Estimated by a model fitted to DFT

Q: What does estimated r2SCAN+rVV10 give for hexagonal Mg (101̄0) with an orthorhombic Cu₃Ge (001) overlayer?
A: The work of separation is 1.91 J/m².

Q: What does estimated r2SCAN+rVV10 give for Fm-3m CrN(100) on R-3 CaSnO3(01-12)?
A: The work of separation is 1.9 J/m².

Q: What does estimated r2SCAN+rVV10 give for Pnma TiSi(210) on Pbam Pb3O4(100) (remark: this method failed a lab check: work of separation)?
A: The work of separation is 2.69 J/m².

Q: What does estimated r2SCAN+rVV10 give for Sb (0001) on a BaO-terminated BaTiO₃ (001) (cubic perovskite type) substrate (remark: this method failed a lab check: a work of adhesion's change between two substrates)?
A: The work of separation is 0.38 J/m².

Task: estimate the estimated r2SCAN+rVV10 result for tetragonal Mo₂N (100) with an α-Ga (100) overlayer.
Answer: work of separation 2.63 J/m²

Q: What does estimated r2SCAN+rVV10 give for tetragonal AgAlS₂ (103) with a hexagonal Ta₄AlC₃ (0001) overlayer (remark: this method failed a lab check: work of separation)?
A: The work of separation is 2.46 J/m².

Q: What does estimated r2SCAN+rVV10 give for cubic MgAg (100) with a body-centered cubic Mo (100) overlayer?
A: The work of separation is 3.6 J/m².

Task: estimate the estimated r2SCAN+rVV10 result for P63cm YInO3(10-10) on I-4m2 KGa3(112).
Answer: work of separation 1 J/m²

Q: What does estimated r2SCAN+rVV10 give for Fm-3m Cu(111) on P63/mmc SrCuAs(10-12) (remark: this method failed a lab check: work of separation)?
A: The work of separation is 1.78 J/m².

Q: What does estimated r2SCAN+rVV10 give for cubic ScAl₃ (100) with a body-centered cubic V (110) overlayer?
A: The work of separation is 3.78 J/m².

Q: What does estimated r2SCAN+rVV10 give for orthorhombic LaYO₃ (001) with a NaCl-type InTe (110) overlayer (remark: this method failed a lab check: work of separation)?
A: The work of separation is 1.19 J/m².

Task: estimate the estimated r2SCAN+rVV10 result for monoclinic BiVO₄ (010) with a cubic YB₁₂ (100) overlayer (remark: this method failed a lab check: work of separation).
Answer: work of separation 2.27 J/m²

Q: What does estimated r2SCAN+rVV10 give for orthorhombic Sr₂PdO₃ (001) with a tetragonal Nb₅Se₄ (110) overlayer (remark: this method failed a lab check: work of separation)?
A: The work of separation is 0.65 J/m².

Q: What does estimated r2SCAN+rVV10 give for P-3m1 Ag2F(10-10) on Pn-3m SiC2N4(100) (remark: this method failed a lab check: work of separation)?
A: The work of separation is 0.98 J/m².

Task: estimate the estimated r2SCAN+rVV10 result for hexagonal YSi₂ (112̄0) with a hexagonal Pt₂Ge (101̄0) overlayer.
Answer: work of separation 2.71 J/m²

Q: What does estimated r2SCAN+rVV10 give for cubic CdSe (110) with a trigonal MgI₂ (0001) overlayer?
A: The work of separation is 0.16 J/m².

Task: estimate the estimated r2SCAN+rVV10 result for cubic GaSb (111)A with a zinc-blende BN (111)B overlayer.
Answer: work of separation 1.57 J/m²

Q: What does estimated r2SCAN+rVV10 give for Cd (0001) on an IrO₂ (101) (rutile type) substrate (remark: this method has passed no lab check, and failed one on pairs that react)?
A: The work of separation is 1.7 J/m².

Task: estimate the estimated r2SCAN+rVV10 result for Cmcm TiSi2(021) on Fm-3m Na2O(110) (remark: this method failed a lab check: work of separation).
Answer: work of separation 1.72 J/m²

Task: estimate the estimated r2SCAN+rVV10 result for trigonal BaMg₂Bi₂ (0001) with a rhombohedral B (101̄1) overlayer.
Answer: work of separation 2.13 J/m²

Q: What does estimated r2SCAN+rVV10 give for trigonal HfS₂ (0001) with a MgCu2-type ScNi₂ (111) overlayer (remark: this method failed a lab check: work of separation)?
A: The work of separation is 1.62 J/m².

Task: estimate the estimated r2SCAN+rVV10 result for Pb(001) on O-ended PtCoO2(0001) (delafossite structure) (remark: this method has passed no lab check, and failed one on pairs that react).
Answer: work of separation 2.27 J/m²

Q: What does estimated r2SCAN+rVV10 give for zircon-type ThSiO₄ (110) with an orthorhombic InOF (011) overlayer?
A: The work of separation is 1.46 J/m².

Q: What does estimated r2SCAN+rVV10 give for tetragonal TaAs (103) with an orthorhombic Nb₃B₄ (001) overlayer?
A: The work of separation is 3.77 J/m².